Surrogate-model predictions

## R-3m Sb(0001) on P21/c TaON(100)
surrogate r²SCAN+rVV10 results
remark: this method failed a lab check: work of separation
work of separation: 0.4 J/m²

## YIr2(111) on BaMg2As2(0001)
surrogate r²SCAN+rVV10 results
remark: this method failed a lab check: work of separation
work of separation: 2.1 J/m²

## bcc W(100) on Pa(101)
surrogate r²SCAN+rVV10 results
work of separation: 5.6 J/m²

## Nb3Al2C(100) on OsAl2(001)
surrogate r²SCAN+rVV10 results
remark: this method failed a lab check: work of separation
work of separation: 3.7 J/m²

## TbHg(100) on Bi4Se3(0001)
surrogate r²SCAN+rVV10 results
work of separation: 3.2 J/m²

## Pnma GaO2H(100) on Fd-3m Ge(100)
surrogate r²SCAN+rVV10 results
work of separation: 0.6 J/m²

## Cu2O(110) on GdInO3(10-10)
surrogate r²SCAN+rVV10 results
work of separation: 1.6 J/m²

## Ir(111) on Cu3Ge(100)
surrogate r²SCAN+rVV10 results
work of separation: 4.2 J/m²

## Pt5Se4(001) on RuO2(110)
surrogate r²SCAN+rVV10 results
work of separation: 1 J/m²

## TbMg(100) on LiCl(100)
surrogate r²SCAN+rVV10 results
remark: this method failed a lab check: work of separation
work of separation: 0.6 J/m²

## R-3m AgScO2(01-12) on F-43m CuCl(110)
surrogate r²SCAN+rVV10 results
work of separation: 0.6 J/m²

## NbSe3(001) on SrAg5(11-21)
surrogate r²SCAN+rVV10 results
work of separation: 1.3 J/m²

## P-421c Pd4S(001) on P63/mmc BN(0001)
surrogate r²SCAN+rVV10 results
remark: this method failed a lab check: work of separation
work of separation: 0.8 J/m²

## Pm-3m HoRh(100) on Immm LiC(011)
surrogate r²SCAN+rVV10 results
remark: this method failed a lab check: work of separation
work of separation: 1.7 J/m²

## P-3m1 Ge2As2Te5(0001) on F-43m AlAs(111)A
surrogate r²SCAN+rVV10 results
work of separation: 0.5 J/m²

## SiTe2(0001) on Re(10-11)
surrogate r²SCAN+rVV10 results
work of separation: 2.9 J/m²

## I4/mmm ZrH2(112) on Cmc21 WP2(021)
surrogate r²SCAN+rVV10 results
work of separation: 2.7 J/m²

## Pnma SrCaGe(001) on P-3m1 MgI2(0001)
surrogate r²SCAN+rVV10 results
work of separation: 0.3 J/m²

## K2PdCl4(001) on PbBr2(100)
surrogate r²SCAN+rVV10 results
work of separation: 0.2 J/m²

## La(111)/M′-fergusonite-type YTaO4(010)
surrogate r²SCAN+rVV10 results
remark: this method failed a lab check: a work of adhesion's change between two substrates
work of separation: 1.2 J/m²

## Fm-3m TaN(100) on P-4m2 Si3Ge(110) [diamond structure (100)]
surrogate r²SCAN+rVV10 results
remark: this method failed a lab check: work of separation
work of separation: 1.9 J/m²

## P4/mmm MnPt(001) on P4/mmm BaNb7O9(001)
surrogate r²SCAN+rVV10 results
work of separation: 2.3 J/m²

## NbO(100) on YCu5(0001)
surrogate r²SCAN+rVV10 results
work of separation: 3.2 J/m²

## V8N(110) on SrNb4O6(001)
surrogate r²SCAN+rVV10 results
work of separation: 3 J/m²

## Ba3SnO(110) on tetragonal YSi2(001)
surrogate r²SCAN+rVV10 results
work of separation: 1.1 J/m²

## R-3m Bi3Se4(0001) on P63/mmc Pt2B(0001)
surrogate r²SCAN+rVV10 results
work of separation: 1.5 J/m²

## Pm-3m LaPd3(111) on P63mc MoN(11-20)
surrogate r²SCAN+rVV10 results
work of separation: 3.1 J/m²

## SnO2(101) on As2SO6(001)
surrogate r²SCAN+rVV10 results
work of separation: 0.7 J/m²

## Ibam Ba2ZnBi2(010) on R-3m B(01-12)
surrogate r²SCAN+rVV10 results
work of separation: 1.4 J/m²

## MoO3(100) on SrF2(111)
surrogate r²SCAN+rVV10 results
work of separation: 0.3 J/m²

## Co2FeSi(110) on NbPd3(112)
surrogate r²SCAN+rVV10 results
work of separation: 4 J/m²

## hexagonal NbN(10-10) on Y3Ge5(001)
surrogate r²SCAN+rVV10 results
work of separation: 1.5 J/m²